ML estimates for possibly hypothetical materials.

ML-r²SCAN and r²SCAN+rVV10 run on Ca4Al2Te2S5 (P4/mbm) finished: static dielectric constant = 13.7
ML-r²SCAN+rVV10 run on P2Se2O7 (Imm2), (100) surface finished: ionization energy = 7.54 eV
ML-DFT-HSE06 run on Zr₂SiGeSe₈ (R3, rhombohedral) finished: electronic permittivity = 8.0
ML-DFT-r2SCAN run on Ca₄ZnO₅ (I4/m, tetragonal) finished: estimated band gap = 3.83 eV
ML-DFT-r2SCAN run on Ba₂CuS₃ (Immm, orthorhombic) finished: plasma frequency = 2.08 eV
ML-DFT-r2SCAN run on VRhGe (102) (Pnma, orthorhombic) finished: work function = 4.35 eV
ML-DFT-r2SCAN run on TiLaZn₄ (P-6c2, hexagonal) finished: bulk modulus = 81 GPa
ML-r²SCAN+rVV10 run on amorphous Bi₀.₃₉Ta₀.₃₇Zr₀.₁₂Nb₀.₁₂O₂.₀₅ (remark: a learned potential made the glass) finished: formation energy = -2.56 eV/atom
ML-DFT-r2SCAN run on Cd3Hf on amorphous SiO2 (remark: a learned potential made the glass; this method failed a lab check) finished: effective work function = 3.70 eV
ML-r²SCAN with HSE06 band edges run on BiAl₂BO₆ (C2/c, monoclinic), Be dopant on a B site, growth conditions giving the lowest defect formation energy (remark: further charges may be stable) finished: formation energy with Fermi level in mid gap = -0.11 eV
ML-r²SCAN+rVV10 run on amorphous Ta64La32Zr4 oxide (remark: a learned potential made the glass) finished: density = 7.33 g/cm³
ML-DFT-r2SCAN run on Ir₃Ta on an a-Al₂O₃ substrate (remark: a learned potential made the glass) finished: unrelaxed work of separation = 2.04 J/m²
ML-DFT-r2SCAN run on alpha-BaCr₂O₇, neutral O vacancy, O-rich conditions finished: formation energy = 2.31 eV
ML-DFT-r2SCAN run on MnTi2O5 (Pbam), (010) surface finished: ionization energy = 5.68 eV
ML-DFT-r2SCAN run on Mn₁₂ZnNi₂₀Po₂Ge₃Pt₁₀ (P2/m, monoclinic) finished: estimated band gap = 0.00 eV
ML-r²SCAN with hybrid band edges run on a-Ba₀.₇Al₀.₃O₁.₁₅ on Si (remark: a learned potential made the glass; this method failed a lab check) finished: electron barrier = 1.37 eV
ML-DFT-r2SCAN run on CaPtZn (Ima2, orthorhombic) finished: formation energy = -0.82 eV per atom
ML-r²SCAN+rVV10 run on amorphous TiSiZrOx (Ti:Si:Zr = 76:18:6) (remark: a learned potential made the glass) finished: Young's modulus = 108 GPa
ML-DFT-HSE06 run on amorphous Te₀.₆₂Ga₀.₁₄Ge₀.₁₃Si₀.₁₁ (remark: a learned potential made the glass) finished: estimated gap without tail states = 1.49 eV
ML-r²SCAN with hybrid band edges run on a-Zn₀.₉Ge₀.₁O₁.₁ on GaN (remark: a learned potential made the glass; this method failed a lab check) finished: electron barrier = -0.42 eV
ML-r²SCAN and r²SCAN+rVV10 run on Sc₂Al₂Pb₂SeS₇ (C2/m, monoclinic) finished: electronic permittivity = 7.29
ML-r²SCAN+D4 run on Ge₂Si₃As (R-3m, rhombohedral), temperature: 300 finished: mean lattice thermal conductivity with one isotope of each element at 300 K by the Boltzmann equation in r2SCAN = 42 W/(m K)
ML-r²SCAN with hybrid band edges run on a-Si₂Nb₂O₉ on GaAs (remark: a learned potential made the glass; this method failed a lab check) finished: electron barrier = 1.05 eV
ML-DFT-r2SCAN run on Ru₃Mo on an a-HfO₂ substrate (remark: a learned potential made the glass; this method failed a lab check) finished: effective work function = 4.25 eV